# Neural-network predictions for known or invented materials (not simulated directly)

Calculations on a GaAsSb (75% Sb)/GaAsP (68.75% P) heterostructure grown on In0.125Ga0.875As(001) with ML-HSE06+SOC (remark: this method failed a lab check) yield an electron barrier from the first layer into the second of -0.09 eV.

Calculations on an Al0.875Ga0.125P0.125Sb0.875/InAsP (62.5% P) heterostructure grown on ZnSe0.3125Te0.6875(110) with ML-HSE06+SOC (remark: this method failed a lab check) yield an electron barrier from the first layer into the second of -0.78 eV.

Calculations on an InGaSb (12.5% In)/InGaSb (6.25% In) heterostructure grown on GaSb(001) with ML-HSE06+SOC (remark: this method failed a lab check) yield an electron barrier from the first layer into the second of 0.02 eV.

Calculations on a HgZnTe (37.5% Hg)/GaAsSb (18.75% Sb) heterostructure grown on GaSb(001) with ML-HSE06+SOC (remark: this method failed a lab check) yield an electron barrier from the first layer into the second of -0.62 eV.

With ML-HSE06+SOC, we obtain for an InGaAs (31.25% In)/In0.5625Ga0.4375As0.125Sb0.875 heterostructure grown on GaAs(001) (remark: this method failed a lab check) an electron barrier from the first layer into the second of 0.13 eV.

Calculations on a GaAsSb (81.25% Sb)/Al0.875Ga0.125As0.875P0.125 heterostructure grown on Ge(110) with ML-HSE06+SOC (remark: this method failed a lab check) yield an electron barrier from the first layer into the second of 0.13 eV.

Calculations on a GaAsSb (43.75% Sb)/InGaAs (50% In) heterostructure grown on In0.375Al0.625As(001) with ML-HSE06+SOC (remark: this method failed a lab check) yield an electron barrier from the first layer into the second of -0.43 eV.

Calculations on a GaAsSb (68.75% Sb)/MgSSe (93.75% Se) heterostructure grown on In0.25Ga0.75As(001) with ML-HSE06+SOC (remark: this method failed a lab check) yield an electron barrier from the first layer into the second of 0.22 eV.